A fitted model's guesses for real and hypothetical materials (not first-principles results)

1. ZnGaSnAs3 (space group Cm), Sn-on-Ga antisite (Sn_Ga): ML-r2SCAN+rVV10 with HSE06 band edges (remark: further charges may be stable) (0/+1) CTL above the VBM 0.7 eV
2. Cu2MgSiS4(010)/Al2TiO5(010) heterojunction: ML-r2SCAN+rVV10 with HSE06 band edges valence band offset (Cu2MgSiS4 relative to Al2TiO5) 2.9 eV
3. Rb3VO4 (space group I-42m): ML-r2SCAN+rVV10 estimated bandgap energy 4.0 eV
4. Bi(0001) coating on ZrO2(001) (tetragonal zirconia structure): ML-r2SCAN+rVV10 (remark: this method failed a lab check) work of separation 0.4 J m⁻²
5. amorphous Si56Al39La5 oxide: ML-r2SCAN+rVV10 (remark: a learned potential made the glass) density (d) 2.7 g/cm3
6. Y3Al2Si2 (space group Immm): ML-DFT-r2SCAN estimated bandgap energy 0.0 eV
7. In8Ga8As15N (space group I-43m): ML-r2SCAN+rVV10 bulk modulus B0 69 GPa
8. Ba2TaSn3Ge2Ir2 (space group I4mm): ML-DFT-r2SCAN estimated bandgap energy 0.0 eV
9. LuPSe4 (space group P21/c): ML-r2SCAN and r2SCAN+rVV10 low-frequency dielectric constant 9
10. amorphous Ge20Si9Te71: ML-r2SCAN+D3 (remark: a learned potential made the glass) estimated Eg (without band tails) 1.0 eV
11. HgMg2S3 (space group Fdd2): ML-DFT-r2SCAN (remark: without LO-TO splitting) ω_max(Γ) 367 cm^-1
12. non-crystalline (B2O3)0.39(SnO2)0.582(In2O3)0.028: ML-r2SCAN+rVV10 (remark: a learned potential made the glass) energy of formation -2.1 eV per atom